Surrogate-model predictions

Compound & Symmetry & System & Theory & Remark & (5-/3-) level relative to the valence band maximum [eV] \\
\hline
HfO2 & Pca21 & Lu on Hf's site next to a vacancy of Hf & estimated hybrid DFT (HSE06) & shallow levels aren't counted & 2.18 \\